Compound & Symmetry & Case & Method & Remark & Result \\
\hline
aluminum fluoride (AlF$_{3}$) & R-3c, rhombohedral & F$_\text{i}$ center & ML-hybrid DFT (HSE06) & further charges may be stable & trap level E$_{t}$ − E$_{v}$ (0/-1) 3.9 eV \\
Mg$_{2}$NiKrF$_{8}$ & P2$_{1}$, monoclinic & - & ML-hybrid DFT (HSE06) & - & estimated electronic band gap 3.6 eV \\
Fm-3m BaSe(100) deposited on P6$_{3}$/mmc MoTe$_{2}$(0001), fit 2 & - & - & ML-r²SCAN+rVV10 with HSE06 band edges & - & valence band discontinuity ΔE$_{v}$ (positive if higher in BaSe) 0.0 eV \\
P-6m2 InSe(0001) deposited on Fddd Sc$_{2}$S$_{3}$(001) & - & - & ML-r²SCAN+rVV10 with HSE06 band edges & - & valence band discontinuity ΔE$_{v}$ (positive if higher in InSe) 0.0 eV \\
La$_{2}$YGa$_{2}$ intermetallic & P4/mbm, tetragonal & - & ML-DFT (r2SCAN) & - & rigidity modulus 29 GPa \\
AlGa$_{2}$Ru$_{2}$Au intermetallic & Cmmm, orthorhombic & aluminum vacancy hopping, path: the easiest & ML-r²SCAN on a learned potential's paths & - & activation energy for migration 1.7 eV \\
Ca$_{14}$La$_{19}$ intermetallic & R-3c, rhombohedral & Ca–La exchange defect, charge: 0 & ML-DFT (r2SCAN) & - & formation energy of a close antisite pair -0.1 eV \\
SrMg2N2 (0001) covered by BaNiO3 (11-20) & - & - & ML-r²SCAN+rVV10 with HSE06 band edges & - & valence band discontinuity ΔE$_{v}$ (positive if higher in BaNiO$_{3}$) -2.3 eV \\
La$_{0.5}$Y$_{0.5}$ScO$_{3}$/Ba$_{0.5}$Sr$_{0.5}$ZrO$_{3}$ heterojunction grown on La$_{0.5}$Y$_{0.5}$ScO$_{3}$(001) & - & - & an ML model of a dielectric-dependent hybrid + spin-orbit coupling & this method failed a lab check & valence band discontinuity ΔE$_{v}$ (positive if higher in La$_{0.5}$Y$_{0.5}$ScO$_{3}$) 0.5 eV \\
Sb$_{2}$TeS$_{4}$ & I4/m, tetragonal & V$_\text{S}^{×}$ center, sulfur-rich environment & ML-DFT (r2SCAN) & - & defect formation energy 0.8 eV \\
amorphous Fe88Si12 oxide & - & - & ML-r²SCAN with HSE06's shift & a learned potential made the glass; this method failed a lab check & estimated Tauc optical gap 3.9 eV \\
Ibam Ba$_{2}$ZnSb$_{2}$(110) deposited on P2$_{1}$3 FeSi(100), fit 2 & - & - & ML-r²SCAN+rVV10 with HSE06 band edges & - & valence band discontinuity ΔE$_{v}$ (positive if higher in Ba$_{2}$ZnSb$_{2}$) 0.6 eV \\